Estimates, from a fitted model

# ML-estimated Youngs modulus [GPa]; ML-estimated formation enthalpy [eV/atom]; ML-estimated total thermal conductivity [W m⁻¹ K⁻¹]
Rh17Eu2, 260 -0.14 42.1
Al3CeC3, 250 -0.46 9.1
Y2Gd2Yb2Si6O21, 170 -3.54 3.93
YTe0.8Rh3C0.2, 160 -0.69 9.5
Y0.49La0.51, 45 -0.05 12.2
Zn2.5Fe0.5Sn0.6P0.4, 110 -0.12 5.8
ordered Mg2Si0.5Ge0.5, 110 -0.30 4.09
Pd0.72Ru0.28, 240 0.07 63
Al2Ir, 250 -0.83 51
Co4As (Pm-3m), 160 -0.06 9.8
ZnInAgSe3, 49 -0.59 0.90
In4BaSe7 (Pc), 42 -0.95 0.54
BaB4, 260 -0.39 19.8
NbMnTiTaHfC5, 430 -0.73 14.5
Er0.85Dy0.15, 67 -0.08 9.0
K3Sb11H9O3, 19 -0.36 1.34
Mn2PbO6, 190 -1.58 7.2
Cd2.54Sn1.46N0.95 (I4/mcm), 48 0.13 10.2
PdBiAsO6, 150 -1.11 4.08
Ti0.95W0.05C, 470 -0.95 36.2
CaAl6, 79 -0.16 47.3
Nb0.53Co2.47, 230 -0.12 22.2
BaCo1.75Ni0.25As2, 100 -0.65 11.6
Na3AlF4.8Cl1.2, 65 -3.19 2.25
ordered Sr0.75Ca0.25N, 73 -0.76 2.37
TbTaNbFe3O11, 190 -2.60 2.60
Nb3.7Si0.3, 140 -0.12 13.2
Pb2Hf, 78 -0.21 10.6
Cu2Ti3H10Al14, 120 -0.17 19.9
Zr3Nb2C3N2 (Fm-3m), 440 -1.31 25.3
Hf0.2Ta0.8C0.98, 504 -0.84 39.2
Sn4Co, 110 -0.09 22.2